Properties predicted by machine learning for materials that may not exist

Y-Zn-Al compound Y4ZnAl (space group P4/mmm, No. 123)
functional: ML-r2SCAN meta-GGA
cohesive energy: 3.84 eV per atom